Estimated by a model fitted to DFT

HfO2 (Pca21), tungsten atom occupying a hafnium site beside substitutional lanthanum on the hafnium sublattice; ML-HSE06; complex binding energy, La_Hf(-1) + W_Hf(-1) → La_Hf–W_Hf(-2): 0.08 eV
4H-SiC, Cl_C substitution paired with Cl on the C site; surrogate HSE06 (remark: shallow levels aren't counted); transition level above valence band (+3/+2): 1.49 eV